Rough figures, taken from calculations and perturbed at random

wurtzite GaN [P63mc], first-neighbour pair formed by a single Zn atom replacing Ga and one As atom in place of a host N atom by approximate HSE06 (remark: As_N–Zn_Ga can rearrange into a lower defect) => transition level above valence band (0/-1) 1.64 eV
monoclinic HfO2, nearest-neighbour pair of an interstitial O atom and a single Ti atom replacing Hf by approximate HSE06 => energy of the -3/-4 transition above the valence band top 5.51 eV
zinc-blende GaSb, nearest-neighbour configuration of a single Te atom replacing Sb and a vacancy on the Ga sublattice by approximate HSE06 => binding energy (positive if they attract) (Te_Sb(+1) + v_Ga(-3) → Te_Sb–v_Ga(-2)) 1.15 eV
Al2O3, In_Al–V_Al pair carrying total charge -3, θ-phase by approximate HSE06 => long-range migration barrier (along [0 1 0]) 3.05 eV
SiC [P63mc], P on interstitial sites, q = +3, 4H by approximate r2SCAN => migration enthalpy (within the (0 0 1) plane) 1.23 eV
β-Ga2O3, Sn on the Ga sublattice next to one H atom in an interstitial position by approximate HSE06 => binding energy at E_F = mid-gap -0.42 eV
Sc2O3 [Ia-3], Ga_Sc–V_Sc pair in charge state -3, bixbyite by approximate r2SCAN => activation energy for migration (in all three dimensions) 2.22 eV
garnet Y3Al5O12, Ge interstitial in charge state +2 by approximate r2SCAN => rate-limiting migration barrier (along [1 1 -1]) 1.33 eV
silicon, nickel interstitial beside aluminum substituting for silicon by approximate HSE06 (remark: at or just beyond a band edge in HSE06) => ε(+1/0) referenced to the valence band edge -0.65 eV
BeO, substitutional Cu on the Be sublattice diffusing with a Be vacancy in the -2 charge state, wurtzite, unpaired electrons: 1 by approximate r2SCAN => migration barrier (within the (0 0 1) plane) 1.94 eV
zinc-blende CdTe, Ag_Cd-V_Cd pair by approximate HSE06 (remark: Ag_Cd–v_Cd can rearrange into a lower defect) => complex binding energy for total charge 0 1.08 eV
wurtzite AlN, Li on the Al site next to Li in place of one Al atom by approximate HSE06 (remark: the host may rearrange around Li_Al–Li_Al(0); Li_Al–Li_Al can rearrange into a lower defect) => position of the 0/-1 level above the VBM 1.99 eV